# Machine-learning estimates for possibly hypothetical materials (not calculations)

Calculations on Re2AgLiO8 [I-4, tetragonal] with ML-r2SCAN yield a shear modulus of 13.3 GPa.

With ML-r2SCAN, we obtain for MnTiCaHF9 [I4/mmm, tetragonal] an electronic permittivity by r2SCAN of 2.29.

With ML-r²SCAN with HSE06 band edges, we obtain for LuSi on GaN(0001) (remark: this method failed a lab check) an electron barrier of 0.62 eV.

Calculations on the rhombohedral GeTe(11-20)/Mo2C(101) interface with ML-r²SCAN+rVV10 (remark: this method failed a lab check) yield a work of separation of 2.72 J/m².

With ML-r²SCAN with HSE06 band edges, we obtain for the point defect Ga(C) in Al2CTe [Pna2_1, orthorhombic] (remark: further charges may be stable) a transition level above valence band (0/-1) of 1.19 eV.

Calculations on AlLi2F5 [Cmcm, orthorhombic] with ML-r2SCAN yield an energy of formation of -3.52 eV per atom.

Calculations on the (102) surface plane of MgSrO2 [Pnma, orthorhombic] with ML-r2SCAN yield an ionization potential of 3.83 eV.

Calculations on Zn4Ga3Te2AuS7 [C222, orthorhombic] with ML-r²SCAN and r²SCAN+rVV10 yield a static permittivity of 11.0.